## Fr2PuPa2In4S11 in Pmmm
ML-r2SCAN+rVV10 results
ω_p: 0.91 eV

## Zr5Ge3 on c-BN(110)
ML-r2SCAN results
γ_int: 3.13 J/m²

## Zn2SiO4(1 0 1) surface in Imma, no. 74, from the bulk band edges
ML-r2SCAN results
VBM depth below vacuum: 5.19 eV

## AlCoGa in P63/mmc, no. 194
ML-r2SCAN results
ω_p: 4.24 eV